Output of a DFT surrogate for real and hypothetical materials:

junction between AlₓGa₁₋ₓAs (x = 0.75) and In₀.₆₂₅Al₀.₃₁₂₅Ga₀.₀₆₂₅P grown on GaAs(001) / ML-HSE06 + spin-orbit coupling (remark: this method failed a lab check) / conduction band offset (In₀.₆₂₅Al₀.₃₁₂₅Ga₀.₀₆₂₅P relative to Al₀.₇₅Ga₀.₂₅As): 0.02 eV
Sr (111)/PdSi (011) (MnP type) / ML-r2SCAN+rVV10 (remark: this method failed a lab check) / interface separation energy: 2.24 J m⁻²
RbAuCl4 in C2/c, (201) surface / ML-r2SCAN+rVV10 / surface energy per unit area: 0.18 J m⁻²
Rb2MgCeSe4 in P2/m / ML-hybrid DFT (HSE06) / estimated energy band gap: 1.79 eV
Bi6O8Te in R-3, F on O's site / ML-r2SCAN with HSE06 band edges (remark: further charges may be stable) / donor level (0/+) above E_v: 2.26 eV
InW/a-SiO₂ / ML-DFT (r2SCAN) (remark: a learned potential made the glass) / work of separation with slabs frozen at the interface geometry: 0.07 J m⁻²
Ta₃N₅ (110) [Cmcm]/GeAsSe (001) [Pnna] / ML-r2SCAN+rVV10 (remark: this method failed a lab check) / work of separation per unit area: 0.51 J m⁻²
amorphous Hf94Sr3C3 oxynitride with 47% N / ML-r2SCAN+rVV10 (remark: a learned potential made the glass) / Young modulus: 159 GPa
amorphous Si84Ti10Y6 oxynitride with 31% N / ML-hybrid DFT (HSE06) (remark: a learned potential made the glass) / estimated band gap (tail states included): 3.28 eV
a-SiAsS (atomic ratio Si:As:S = 4:4:92) / ML-r2SCAN+D3 (remark: a learned potential made the glass) / estimated bandgap energy with band tails omitted: 2.53 eV
tetragonal Cu₂AlGe₂ in No. 139, (103) slab / an ML model of the study of adsorption in HSE06 (starting from r2SCAN's structures) / adsorption energy E_ads of O at the HSE06 level: -0.57 eV
monoclinic Bi₂Mg₂O₇ in No. 12 / ML-r2SCAN+U / conduction-band effective mass: 0.34 m_0
Ti₃Al/a-Al₂O₃ / ML-DFT (r2SCAN) (remark: a learned potential made the glass; this method failed a lab check) / WF_eff: 3.74 eV
triclinic Ta₃Tm₁₁O₂₄ in No. 1 / ML-DFT (r2SCAN) (remark: without LO-TO splitting) / highest-frequency Γ mode without LO–TO splitting: 810 1/cm
triclinic NaRbS₂O₇ in No. 2 / ML-DFT (r2SCAN) / hole mass: 19.3 m_0
tetragonal Rh₃Zr in No. 139, (001) slab / ML-DFT (r2SCAN) / vacuum work function: 4.45 eV
orthorhombic Ga₂Au₅Ca in No. 71 / ML-DFT (r2SCAN) / ω_p: 5.58 eV
CaMg2Sr in Pnma, (210) surface / ML-DFT (r2SCAN) / vacuum work function: 2.97 eV
orthorhombic Tb₃B₅O₁₂ in No. 53, Be_B defect / ML-hybrid DFT (HSE06) (remark: further charges may be stable; 4f levels left out) / acceptor level (-/0) above E_v: 0.78 eV
monoclinic Sn₃YK₃P₂S₉ in No. 12 / ML-r2SCAN+rVV10 / conduction-band effective mass: 0.78 m_0
Fe3Ta on amorphous Al2O3 / ML-DFT (r2SCAN) (remark: a learned potential made the glass; this method failed a lab check) / WF_eff: 4.11 eV
tetragonal MnMg₃Cl₄F₄ in No. 125 / ML-r2SCAN+U+rVV10 (remark: without LO-TO splitting) / highest-frequency Γ mode without LO–TO splitting: 466 1/cm
rhombohedral Hf₅Rb₄O₁₂ in No. 148 / ML-r2SCAN+rVV10 / hole mass: 4.9 m_0
tetragonal MgBaAsF in No. 129, vanadium substituting for Mg, at the chemical potential limit most favorable to the defect / ML-r2SCAN with HSE06 band edges (remark: further charges may be stable) / defect formation energy E^f for a mid-gap Fermi level: 0.61 eV
cubic PtNi₄Pa in No. 216, (110) slab / an ML model of the study of adsorption in HSE06+D4 (starting from r2SCAN's structures) / ΔE_H* (HSE06+D4): -0.98 eV
Zr4RhBi2 in P-1, (023) surface / ML-DFT (r2SCAN) / surface energy per unit area: 1.12 J m⁻²
a-SiAsS (atomic ratio Si:As:S = 25:19:56) / an ML model of a learned potential / mass density: 2.10 g/cm³
P2O5 in Pnma / ML-r2SCAN+U / static dielectric constant: 5.57
Be2SiS4 in Pmn21, Cu on Be's site / ML-DD-RSH-CAM (remark: further charges may be stable) / donor level (0/+) above E_v: 0.51 eV
trigonal Pt₄Pd₆Ca in No. 157 / ML-DFT (r2SCAN) / estimated energy band gap: 0.00 eV
Pd (001)/Ta₂B (101) (CuAl2 type) / ML-r2SCAN+rVV10 (remark: this method failed a lab check) / interface separation energy: 5.17 J m⁻²
monoclinic tin selenohypodiphosphate in No. 14, F_Se defect, at the chemical potential limit most favorable to the defect / ML-r2SCAN+rVV10 with HSE06 band edges (remark: further charges may be stable) / defect formation energy E^f for a mid-gap Fermi level: 0.84 eV